Machine-learning estimates, not calculations

ML-predicted hybrid DFT (HSE06) predicts that a pair made of a substitutional phosphorus impurity at the oxygen site and the potassium interstitial in α-Al2O3 in R-3c has an E_b ((P_{O}–K_{i}) (q = +1) from P_{O} (q = 0) + K_{i} (q = +1), positive if bound) of 0.35 eV.
estimated hybrid DFT (HSE06) predicts that a pair made of a substitutional nitrogen impurity at the oxygen site and a hafnium vacancy in HfZrO4 (hafnium zirconium oxide) in Pc (ordered alloy) has an E_b ((N_{O}–V_{Hf}) (q = -1) from N_{O} (q = 0) + V_{Hf} (q = -1), positive if bound) of 3.63 eV.
ML-predicted hybrid DFT (HSE06) gives interstitial Mn next to interstitial N in wurtzite GaN in P63mc an E_b ((Mn_{i}–N_{i}) (q = +2) from Mn_{i} (q = +1) + N_{i} (q = +1), positive if bound) of 1.27 eV.
estimated hybrid DFT (HSE06) gives Al on Si's site next to interstitial vanadium (V, which isn't a vacancy) in diamond cubic Si in Fd-3m an E_b ((Al_{Si}–vanadium_{i}) (q = +1) from Al_{Si} (q = -1) + vanadium_{i} (q = +2), positive if bound) of 1.17 eV.
ML-estimated hybrid DFT (HSE06) predicts that a pair made of a substitutional zirconium impurity at the hafnium site and the copper interstitial in HfO2 (hafnium oxide) in Pca21 has an E_b ((Zr_{Hf}–Cu_{i}) (q = -1) from Zr_{Hf} (q = 0) + Cu_{i} (q = -1), positive if bound) of 0.22 eV.
estimated hybrid DFT (HSE06) gives Be on Ga's site next to Nb on Ga's site in zinc-blende GaAs in F-43m an E_b ((Be_{Ga}–Nb_{Ga}) (q = +1) from Be_{Ga} (q = -1) + Nb_{Ga} (q = +2), positive if bound) of 0.51 eV.